Rough figures, taken from calculations and perturbed at random

monoclinic HfO2, Ta-on-Hf substitution with Ca on the Hf sublattice as its nearest neighbour | approximate HSE06 | transition level above valence band (-1/-2): 5.78 eV
hafnon, HfSiO4, nearest-neighbor pair of a N_O substitution and substitutional Al on the Si sublattice | approximate HSE06 | ε(-1/-2) above the valence band maximum: 3.85 eV
InGaZnO4 in P2/m, Al_Ga-N_O complex, an ordered alloy | approximate HSE06 (remark: Al_Ga–N_O(+5) may not be converged; Al_Ga–N_O(+4) has rearranged away from the named sites; Al_Ga–N_O(+4) may not be converged) | +5/+4 level, VBM-referenced: -0.03 eV
α-quartz SiO2 in P3221, Ga_Si substitution next to interstitial hydrogen | approximate HSE06 | ε(+1/0) referenced to the valence band edge: 0.01 eV
c-In2O3, substitutional C on the O site paired with interstitial F at nearest-neighbour distance | approximate HSE06 (remark: C_O–F_i(+3) can rearrange into a lower defect; C_O–F_i(+3) may not be converged; C_O–F_i(+2) can rearrange into a lower defect) | transition level for +3/+2 relative to the VBM: 1.92 eV
alpha-GaN, nearest-neighbor pair of a missing Ga atom and Ca in place of one Ga atom | approximate HSE06 (remark: Ca_Ga–v_Ga(-4) may not be converged; Ca_Ga–v_Ga can rearrange into a lower defect) | -3/-4 level relative to the VBM: 3.1 eV
wurtzite AlN, B replacing an Al atom paired with Mg on the Al site | approximate HSE06 | transition level above valence band (0/-1): 1.08 eV
beta-Si3N4 in P63/m, nearest-neighbour pair of the Si monovacancy and the N monovacancy | approximate HSE06 | ε(+1/0) − E_V: 1.14 eV
zinc-blende GaAs in F-43m, Be_Ga-V_Ga pair | approximate HSE06 (remark: Be_Ga–v_Ga can rearrange into a lower defect) | location of ε(-2/-3) above the valence band edge: 0.66 eV